## VAgS2 (P-6m2, hexagonal), for T = 300 K
ML-r2SCAN+rVV10 results
isotopically pure lattice thermal conductivity: 13.0 W/(m K)

## Y2Se3O12(100) (Pbcn, orthorhombic)
ML-r2SCAN meta-GGA results
ionization energy: 7.95 eV